CaRh2Si2 (No. 139)
functional: ML-DFT (r2SCAN)
real part of the dielectric constant at a wavelength of 633 nm: -0.7